According to ML-r2SCAN+rVV10, BaZnMnSe3 [Pnma] (at 300 K) has an isotopically pure lattice thermal conductivity of 1.5 W/m·K.

At the ML-r2SCAN level, Fe4Ru3Ag [R-3m, no. 166] shows a predicted band gap of 0.0 eV.

At the ML-r2SCAN+rVV10 with HSE06 band edges level, the Pb(111)/monoclinic tungsten trioxide-structured WO3(001) interface shows an n-type SBH of 0.3 eV.

According to ML-r2SCAN+rVV10, MgSi2GeSb2Te2(001) surface [C2/c, no. 15] has a valence band maximum below the vacuum level of 4.9 eV.

At the ML-r2SCAN+rVV10 level, amorphous Ga51Sn43Zn6 oxide (remark: a learned potential made the glass) shows a Young's modulus of 128 GPa.

At the ML-r2SCAN level, neutral V_Ti in TiW [Fd-3m, no. 227] (Ti-rich chemical potentials) shows a defect formation energy of 2.4 eV.

According to ML-r2SCAN, neutral V_S in Ho5CuS4 [C2/m, no. 12] (S-rich chemical potentials) has a defect formation energy of 4.9 eV.

At the ML-HSE06 level, Mg(BF4)2 [P4/nnc, no. 126] shows a predicted band gap of 10.3 eV.

According to ML-r2SCAN+rVV10, amorphous Te73W14C6F7 at 2.604 g/cm³ (remark: a learned potential made the glass) has a Young's modulus of 40 GPa.

At the ML-r2SCAN level, the (102) surface of Hf3LuN2 [Pm] shows a surface formation energy of 2.0 J/m².

According to ML-r2SCAN, TlNb13O33(113) surface [Pmmm, no. 47] has a surface formation energy of 0.7 J/m².

According to ML-r2SCAN+rVV10 with HSE06 band edges, the HfTe2(0001)/Ba3In2O6(001) contact (remark: this method failed a lab check) has an n-type SBH of 1.3 eV.